In place of calculations or measurements, all entries below give a machine-learned model's estimate of what the named method would yield. Some random noise has been added.

If you need the relaxed work of adhesion for the Na(110)-on-N-ended ε-TaN-type TaN(11-21) interface carrying 7.6 atoms of Cl per square nanometre (remark: not checked against measurements), ML-estimated r2SCAN gives 1.23 J/m2.
The relaxed work of adhesion obtained with ML-estimated r2SCAN+rVV10 for the interface between Cu(111) and LiF(110) (rock salt structure) containing B at 9.0 atoms per nm² (remark: this method failed a lab check: a work of adhesion's change between two substrates) is 0.3 J/m².
Method: ML-estimated r2SCAN; property: relaxed separation work (lower of the values for leaving the impurity on the film or on the substrate); structure: the CuAu(101)/rock salt-type TaN(110) junction incorporating 13.5 N atoms per square nanometre (remark: not checked against measurements); value: 0.4 J/m².
We consider a layer of Cu(111) on a substrate of TiSi-ended Mn5Si3-type Ti5Si3(10-11) with H at 0.43 monolayer coverage sandwiched between them (remark: not checked against measurements), for which the ML-estimated r2SCAN relaxed film-substrate work of separation is 2.0 J/m².
